Predictions of a model fitted to DFT for materials that may not exist

| Compound | Space group | Case | Theory | Remark | Result |
|---|---|---|---|---|---|
| Ca2Fe2O5 | Fmmm | (001) surface | ML-r²SCAN | - | r²SCAN adsorption energy of H -1.01 eV |
| PtY/ZrO2 stack | - | - | ML-r²SCAN | a learned potential made the glass; this method failed a lab check | effective work function 3.61 eV |
| NaLuO2 | R-3m | - | ML-HSE | - | modulus of rigidity 66 GPa |
| NaCoAl4 intermetallic | Pmma | - | ML-r²SCAN | - | estimated band gap E_g 0.00 eV |
| Pm-3m NiAl(110) on I-42d AgInTe2(001) | - | - | ML-r²SCAN+rVV10 with HSE06 band edges | this method failed a lab check | electron injection barrier 0.39 eV |
| TaLa intermetallic | P4/nmm | neutral Ta-site vacancy, Ta-rich chemical potentials | ML-r²SCAN | - | energy of formation 1.81 eV |
| Ba3Zr2O7 | I4/mmm | - | ML-r²SCAN | - | average electron effective mass 0.62 m_0 |
| PdTe2–single-layer HfSe2 interface | - | - | ML-r²SCAN+rVV10 with HSE06 band edges | this method failed a lab check | electron injection barrier 0.27 eV |